Properties predicted by machine learning for materials that may not exist (not first-principles results).

Tl2(O2)F6 (Fmmm) by ML-r2SCAN+rVV10 shifted to the HSE06 gap => onset of direct absorption at 1 per μm 3.89 eV
ReNiSe2O9 (Cmmm) by ML-r2SCAN+rVV10 shifted to the HSE06 gap => onset of direct absorption at 1 per μm 1.94 eV